Estimates for ideal, clean interfaces

TaN (101̄0) (P6̄m2) on MnPd (110) by ML-r²SCAN+rVV10 => ideal work of separation (W_sep) 2.4 J/m²
TaRu (111) on Fe (110) by ML-r²SCAN+rVV10 => ideal work of separation (W_sep) 4.3 J/m²